Crystal & Symmetry & Functional & Bulk modulus [GPa] \\
\hline
YScPtAg & P4mm, No. 99 & ML-DFT (r2SCAN) & 99 \\